Estimates, from a fitted model

For each compound: ML-estimated band-gap energy [electronvolts]; ML-estimated thermal conductivity κ [W/(m K)]; ML-estimated Young's modulus [GPa]
Ag2MgSiS4 3.3 0.52 49
In4SnS7 2.0 1.11 53
La2Zn4InO11 3.1 2.58 130
Mn2TeSe0.7S0.3 2.0 1.53 46
YbIn2As2 0.18 2.84 79
In4Sb3P 0.27 4.69 61
Al0.65In0.35N (F-43m) 3.4 23.5 240
Ag2CdSnSe3S 1.3 0.56 36
Zn0.85Mg0.15F2 8.1 4.41 100
NdLuMnNiO6 (P21/c) 1.5 2.33 200
Ba9Mn6SiO23 1.9 1.46 120
NaSmHgS3 2.7 0.88 52
K2AgBCl6 4.3 0.447 16
KSrAsS4 (Pnma) 2.8 1.22 29
Sr3Er(PO4)3 7.1 1.70 110
Si0.94Sn0.06Se2 1.9 2.73 21
Ag5As(Se2Br)2 1.6 0.188 27
Ag2SnPtSe4 0.8 0.61 39
Ce2TiTe4Se 0.26 0.68 70
Tl3AsPb4S4Br6 2.0 0.299 25
In4Te5 0.50 1.78 36
Sr3ScAs3O9 3.8 1.43 80
NaAlS2 4.3 3.18 40
Er2CuSi4O12 3.8 3.93 130
Ba3InBrO4 3.7 1.48 76
Dy3MnAlO8 2.3 2.02 230
CuBi0.16S2Sb0.84 1.3 0.98 64
CdSe0.87Te0.13 1.6 2.90 43
La5Er3O12 5.2 3.05 150
Sn0.93Al0.07O2 4.0 43.1 260
Cd0.9Hg2.1Bi2S2Cl8 3.1 0.377 28
RbSmSi0.15Ge0.85Se4 2.2 0.77 33